Throughout this document, values are a machine-learned model's estimates of what the named functional would produce, not calculations or measurements. Some random noise has been added.

We consider Na on Ge's site next to Nb on Ge's site in diamond-cubic Ge (Fd-3m), for which the ML-predicted DFT-HSE06 binding energy (positive if they attract) (between neutral defects) is 2.7 eV.
Our ML-predicted DFT-HSE06 estimate of the neutral-pair binding energy (positive when the pair is more stable than its separate neutral parts) for one Al atom in place of a host Mo atom directly beside C occupying one S site in monolayer MoS<sub>2</sub> is 1.56 eV.
According to ML-predicted DFT-HSE06, the pairing energy (isolated defects minus complex) for neutral pair from neutral constituents for a defect pair of a substitutional Mn impurity at the B site and a substitutional Be impurity at the B site in hexagonal boron nitride equals 1.37 eV.
Note on a vacancy of F next to Te on F's site in CaF2 (Fm-3m): binding energy (positive if they attract) (between neutral defects) with ML-predicted DFT-HSE06 is about 4.04 eV.
For reference, the ML-predicted DFT-r2SCAN relaxed work of separation (cost per unit area of detaching the film, with the impurity on the more favourable face) for Sn(100) on Al<sub>2</sub>O<sub>3</sub>(100) (β-gallia type) with F impurities at 4.1e14 cm⁻² where the two meet (remark: not checked against measurements) is 0.1 J/m².
The relaxed separation work (lower of the values for leaving the impurity on the film or on the substrate) obtained with ML-predicted DFT-r2SCAN for B-ended CuAl2-structured Ta<sub>2</sub>B(001) covered first with Zr at a dose of 7.0e14 cm^-2 and then with Cd(0001) (remark: not checked against measurements) is 2.1 J/m².
Estimated work of separation for an overlayer of Cr(110) on rock salt-structured ZrN(110) with N at 0.12 monolayer coverage at the buried interface (remark: this method has passed no lab check, and failed one on pairs that react) (ML-predicted r2SCAN+rVV10): 3.6 J/m².
In this work, the interface segregation energy (lowest-energy interface site minus semiconductor bulk site) for substitutional S on the Ge site at the boundary between Ge(111) and a film of Hf<sub>3</sub>Si<sub>2</sub> (remark: an idealized interface) at the ML-predicted DFT-r2SCAN level is about -3.5 eV.
The entry for the interface between Rh(001) and SiO<sub>2</sub>(0001) (quartz type) containing 1.9 atoms of Cl per square nanometre (remark: not checked against measurements) records the ML-predicted DFT-r2SCAN work of separation (relaxed, with the impurity staying on whichever surface gives the lower energy) as 0.1 J/m².
Note on a nearest-neighbor Fe_In–V_P pair in ZB InP: complex binding energy (energy released on pairing) for neutral defects with ML-predicted DFT-HSE06 is about -0.1 eV.
For the relaxed separation work of an overlayer of Al(001) on C40-structured TaSi<sub>2</sub>(0001) with C at a coverage of 0.42 ML at the buried interface (remark: this method has passed no lab check, and failed one on pairs that react), ML-predicted r2SCAN+rVV10 yields 2.5 J/m².
ML-predicted DFT-r2SCAN puts the interfacial dopant segregation energy for Sc at an interstitial site where Nb<sub>3</sub>Ga meets Ge(110) (remark: an idealized interface) at -2.3 eV.
We report the ML-predicted DFT-r2SCAN interfacial segregation energy (energy at the preferred interface site, taking the semiconductor interior as zero) for the Ca/Si(001) interface with substitutional In on the Si site (remark: an idealized interface) as -1.4 eV.
If you need the complex binding energy for neutral pair from neutral constituents (positive = bound) for a defect pair of the boron interstitial and the sulfur interstitial (Bᵢ–Sᵢ) in zinc-blende SiGe (ordered mixed crystal), ML-predicted DFT-HSE06 gives 1.6 eV.
For Mo at an interstitial site in the interfacial region of V/Ge(001) (remark: an idealized interface), the ML-predicted DFT-r2SCAN segregation energy per dopant atom is -3.7 eV.
According to ML-predicted DFT-r2SCAN, the solute segregation energy (energy with the dopant at its preferred interface site less that with it in the semiconductor) for In substituting for Si at the plane of contact between RhSi and Si(001) (remark: an idealized interface) equals -2.03 eV.
For the segregation energy (final minus initial energy as the dopant leaves the semiconductor interior for the best interface site) for C occupying one Si site at the Si(001) face beneath a layer of YRh<sub>2</sub> (remark: an idealized interface), the ML-predicted DFT-r2SCAN value is about -0.9 eV.
This section concerns a vacant site bordered by one Si and two Zn in substitutional positions in α-Ge, whose full dissociation energy (cost of separating the cluster into a vacancy and individual dopants, all neutral) in ML-predicted DFT-HSE06 is about 2.3 eV.
